formula & symmetry & case & functional & remark & result \\
\hline
monoclinic Ba$_{6}$Te$_{5}$Se & C2/m, #12 & - & ML-HSE06 & - & estimated E$_{gap}$ 2.35 eV \\
orthorhombic YZrTiS$_{4}$ & Imma, #74 & - & ML-r²SCAN & - & shear modulus 36.0 GPa \\
monoclinic V$_{2}$O$_{3}$(SeO$_{4}$)$_{2}$ & C2/c, #15 & Si substituting for vanadium & ML-DD-RSH-CAM & further charges may be stable & (-/0) acceptor level above the valence band 4.36 eV \\
tetragonal AlCuAu$_{6}$ & P4mm, #99 & (001) surface plane & ML-r²SCAN & - & work function φ 4.90 eV \\